Properties predicted by machine learning for known or invented materials:

Within ML-r2SCAN meta-GGA, the (11-2) surface of Hf2TbSi2 in C2/m is found to have a work function of 3.82 eV. YbFeCo₄Hg₃ in Pmmm was studied in ML-r2SCAN meta-GGA, where its bulk modulus equals 97 GPa. The (001) surface of BaAg(O2)2 in P4/mmm was studied in ML-r2SCAN meta-GGA, where its surface energy equals 0.31 J/m². the Sb₆O(201) surface in Pmma was studied in ML-r2SCAN meta-GGA, where its surface energy equals 0.19 J/m².